Wherever a method is named below, the value is a machine-learned estimate of what it would give, not a calculation or measurement. Some random noise has been added.

We consider Au at an interstitial site next to substitutional Sn on the Si site in silicon (remark: all defects neutral), for which the ML-predicted HSE06 binding energy is -0.09 eV.
Note that the ML-predicted HSE06 pair binding energy (neutral charge states, negative if unbound) for a pair of adjacent defects in Ge (Fd-3m) comprising the Cl-on-Ge substitution and F substituting for Ge is 1.91 eV.
[ML-predicted r2SCAN] The segregation energy (minimum dopant energy over interface sites minus its energy within the semiconductor) for the YGa2/Si(111) heterointerface hosting Sn on the Si sublattice (remark: an idealized interface) is -0.93 eV.
In ML-predicted r2SCAN, the segregation energy per atom (most stable interface position minus a position inside the semiconductor) associated with an interstitial Co atom at the interface of SiGe(001) with an overlayer of Pd3Pb (relaxed from COD 1538795) (remark: an idealized interface) is -1.8 eV.
What does ML-predicted HSE06 give for the pair stabilization energy (energy saved by combining two neutral defects into a neutral complex) of Be occupying one Ge site paired with Co on the Si sublattice at nearest-neighbour distance in SiGe (F-43m)? 0.6 eV.
Here the relaxed work of separation (cost per unit area of detaching the film, with the impurity on the more favourable face) for the Co(0001)/SiO2(0001) (quartz structure) interface with Cr at 1/4 monolayer coverage (remark: this method failed a lab check: a work of adhesion's change between two substrates) is given by ML-predicted r2SCAN+rVV10 as about 0.77 J/m2.
For Hf on the Ge sublattice paired with an interstitial O atom at nearest-neighbour distance in germanium, ML-predicted HSE06 gives the defect-pair binding energy (all species neutral, positive for attraction) as about 2.1 eV.
